ML-r2SCAN predicts that the Sr$_{2}$InRuS$_{6}$ (011) surface [No. 14] has a surface energy per unit area of 0.52 J/m2.
ML-r2SCAN predicts that the interchange of one Al atom and one Cl atom in Cl₄Al [P2₁3, no. 198] (charge: 0) has an energy cost of swapping two nearby atoms of 3.61 eV.
ML-r²SCAN+rVV10 predicts that WP2Se7 [P1] has an effective mass of electrons of 1.49 m_e.
ML-r²SCAN with hybrid band edges gives the interface between a-Ti$_{0.8}$B$_{0.2}$O$_{2.5}$ and 4H-SiC (remark: a learned potential made the glass; this method failed a lab check) an electron barrier height of -0.05 eV.
ML-r²SCAN+rVV10 gives Ge$_{56}$Te$_{33}$Se$_{11}$ glass (remark: a learned potential made the glass) a tensile modulus of 34.9 GPa.
ML-r²SCAN+U predicts that Ba$_{2}$NiSbO$_{6}$ [No. 11] has a K$_{0}$ of 108 GPa.
an ML model of the study of a defect (r²SCAN+rVV10, against HSE06's band edges) predicts that a N atom occupying an O lattice site in In$_{2}$AsO$_{4}$I [No. 2] (remark: further charges may be stable) has a formation energy of the defect with the Fermi level at mid-gap, under growth conditions that favour it of 2.71 eV.
ML-r2SCAN predicts that RhNi2Pt9 [P4/mmm] has an elastic shear modulus of 86 GPa.